Surrogate-model predictions

The F_O-O_Zn complex in zincite (ZnO) was studied in estimated HSE06 hybrid DFT (remark: shallow levels aren't counted), where its charge-state transition level (+1/0) referenced to the VBM equals 1.58 eV. Within ML-HSE06 hybrid DFT, the Mn_Mo-V_S complex in 2H-MoS2 (P63/mmc) is found to have an Eb (energy released on pairing) for Fermi level at the valence band maximum of 0.13 eV. The La_Hf-S_O complex in monoclinic ordered Hf0.5Zr0.5O2 (Pc) (chemically ordered alloy) was studied in surrogate HSE06 hybrid DFT, where its Eb (energy released on pairing) for neutral defects equals 1.36 eV. Na on Ga's site next to Sc on Ga's site in wurtzite GaN (P63mc) was studied in ML-estimated HSE06 hybrid DFT, where its Eb (energy released on pairing) for Na_Ga (q = 0) + Sc_Ga (q = 0) ⇌ (Na_Ga–Sc_Ga) (q = 0) equals 0.09 eV. The Al_C-O_i complex in 4H-SiC (P63mc) was studied in estimated HSE06 hybrid DFT, where its Eb (energy released on pairing) for Al_C (q = +1) + O_i (q = 0) ⇌ (Al_C–O_i) (q = +1) equals 2.08 eV. Within ML-estimated HSE06 hybrid DFT, the Lu_Hf-Ni_i complex in polar orthorhombic HfO2 (Pca21) is found to have an Eb (energy released on pairing) for Lu_Hf (q = -1) + Ni_i (q = -2) ⇌ (Lu_Hf–Ni_i) (q = -3) of 0.05 eV. Within estimated r2SCAN meta-GGA, migration of the Ni interstitial in ordered zinc-blende Si0.5Ge0.5 (F-43m) (q = 0) is found to have a migration barrier of 0.48 eV. Migration of the Au interstitial in diamond-cubic Ge (Fd-3m) (q = +1) was studied in ML-predicted HSE06 hybrid DFT, where its migration barrier equals 0.18 eV. The Pt_Si-Ni_i complex in diamond cubic Si (Fd-3m) was studied in ML-predicted HSE06 hybrid DFT (remark: shallow levels aren't counted), where its charge-state transition level (+1/0) referenced to the VBM equals 0.25 eV. Within estimated HSE06 hybrid DFT, the Fe_Si-Ta_Hf complex in hafnon (HfSiO4) is found to have an Eb (energy released on pairing) for neutral defects of 3.85 eV. Interstitial Li next to interstitial Mn in rutile SnO2 (P42/mnm) was studied in ML-estimated HSE06 hybrid DFT (remark: shallow levels aren't counted), where its charge-state transition level (+5/+4) referenced to the VBM equals 0.37 eV. Within ML-HSE06 hybrid DFT, As on In's site next to Mg on In's site in zinc-blende InP (F-43m) (remark: shallow levels aren't counted) is found to have a charge-state transition level (+1/0) under the CBM of 0.48 eV. The C_O-Cr_i complex in monoclinic Ga2O3 was studied in ML-estimated HSE06 hybrid DFT, where its Eb (energy released on pairing) for neutral defects equals 2.06 eV. Nb on Ga's site next to Ta on Ga's site in InGaZnO4 (P2/m) (an ordered alloy) was studied in ML-predicted HSE06 hybrid DFT, where its Eb (energy released on pairing) for Fermi level at the valence band maximum equals -0.94 eV. B on Zn's site next to La on Zn's site in zinc-blende ZnS was studied in ML-estimated HSE06 hybrid DFT, where its Eb (energy released on pairing) for B_Zn (q = +1) + La_Zn (q = +1) ⇌ (B_Zn–La_Zn) (q = +2) equals -0.03 eV. The Si_La-Si_La complex in A-La2O3 was studied in ML-estimated HSE06 hybrid DFT, where its Eb (energy released on pairing) for neutral defects equals 0.96 eV. The B_Ge-Cd_Ge complex in α-quartz GeO2 was studied in ML-predicted HSE06 hybrid DFT (remark: shallow levels aren't counted), where its charge-state transition level (+2/+1) referenced to the VBM equals 0.07 eV. The V_Be-K_i complex in alpha-BeO was studied in ML-estimated HSE06 hybrid DFT, where its Eb (energy released on pairing) for Fermi level at the conduction band minimum equals 1.18 eV. Within estimated r2SCAN meta-GGA, migration of the Cd interstitial in rhombohedral AlLaO3 (R-3c) (q = +2) is found to have a migration barrier of 1.13 eV. The O_N-N_i complex in beta-Si3N4 (P63/m) was studied in ML-predicted HSE06 hybrid DFT, where its Eb (energy released on pairing) for O_N (q = 0) + N_i (q = -1) ⇌ (O_N–N_i) (q = -1) equals 3.32 eV. Within ML-estimated HSE06 hybrid DFT, the Ag_Ga-C_Ga complex in ZB GaAs is found to have an Eb (energy released on pairing) for Ag_Ga (q = -1) + C_Ga (q = +1) ⇌ (Ag_Ga–C_Ga) (q = 0) of 0.74 eV. The Mg_Si-C_i complex in sinoite (Si2N2O) was studied in estimated HSE06 hybrid DFT, where its Eb (energy released on pairing) for Mg_Si (q = -2) + C_i (q = +1) ⇌ (Mg_Si–C_i) (q = -1) equals 2.43 eV. Within ML-predicted HSE06 hybrid DFT, the Zn_Ti-Cu_i complex in rutile (TiO2) is found to have an Eb (energy released on pairing) for Zn_Ti (q = -2) + Cu_i (q = 0) ⇌ (Zn_Ti–Cu_i) (q = -2) of 0.34 eV. In on B's site next to interstitial H in h-BN (P63/mmc) was studied in ML-estimated HSE06 hybrid DFT (remark: shallow levels aren't counted), where its charge-state transition level (+1/−1) referenced to the VBM equals 3.14 eV.